Surrogate-model predictions

## hexagonal Dy(0001)/orthorhombic W2C(010) interface
surrogate r²SCAN+rVV10 results
work of separation W_sep: 4.3 J/m²